Output of a DFT surrogate for possibly hypothetical materials (not simulated directly):

ML-r2SCAN+U run on triclinic Mo6Ni5V4Li6O36 (P-1, No. 2), at 300 K finished: volumetric specific heat at constant volume = 2.5 MJ/(m³ K)
ML-DFT (r2SCAN) run on trigonal BaNa2S2 (P-3m1, No. 164), at 300 K finished: volumetric specific heat at constant volume = 1.5 MJ/(m³ K)
ML-DFT (r2SCAN) run on trigonal BaSiPtC3O11 (P312, No. 149), at 300 K finished: volumetric specific heat at constant volume = 2.0 MJ/(m³ K)
ML-DFT (r2SCAN) run on monoclinic Sc3BiO6 (Pc, No. 7), at 300 K finished: volumetric specific heat at constant volume = 2.6 MJ/(m³ K)
ML-DFT (r2SCAN) run on rhombohedral Bi3NF12 (R-3m, No. 166), at 300 K finished: volumetric specific heat at constant volume = 2.3 MJ/(m³ K)
ML-DFT (r2SCAN) run on orthorhombic C6H5BrN2O2 (Pna21, No. 33), at 300 K finished: volumetric specific heat at constant volume = 1.7 MJ/(m³ K)
ML-r2SCAN+rVV10 run on MgInBSe4 (I-4), at 300 K finished: volumetric specific heat at constant volume = 1.5 MJ/(m³ K)
ML-DFT (r2SCAN) run on triclinic Y2Nd2Si2SO9 (P-1, No. 2), at 300 K finished: volumetric specific heat at constant volume = 2.2 MJ/(m³ K)
ML-r2SCAN+rVV10 run on BaCu2GeS4 (I222), at 300 K finished: volumetric specific heat at constant volume = 1.7 MJ/(m³ K)
ML-DFT (r2SCAN) run on α-Y2NCl3, at 300 K finished: volumetric specific heat at constant volume = 1.7 MJ/(m³ K)
ML-r2SCAN+rVV10 run on trigonal ordered CdTe0.5Se0.5 (P3m1, No. 156), at 300 K finished: volumetric specific heat at constant volume = 1.3 MJ/(m³ K)
ML-DFT (r2SCAN) run on Li3MnSe2S2 (Cmm2), at 300 K finished: volumetric specific heat at constant volume = 1.6 MJ/(m³ K)
ML-DFT (r2SCAN) run on orthorhombic Ag2Te4O11 (Pmmn, No. 59), at 300 K finished: volumetric specific heat at constant volume = 2.3 MJ/(m³ K)
ML-r2SCAN+U run on monoclinic VO2·H2O (C2/c, No. 15), at 300 K finished: volumetric specific heat at constant volume = 2.6 MJ/(m³ K)
ML-DFT (r2SCAN) run on Tb2Hf2O5S2 (I4/mmm), at 300 K finished: volumetric specific heat at constant volume = 2.1 MJ/(m³ K)
ML-r2SCAN+rVV10 run on rhombohedral BiYSe3 (R3m, No. 160), at 300 K finished: volumetric specific heat at constant volume = 1.4 MJ/(m³ K)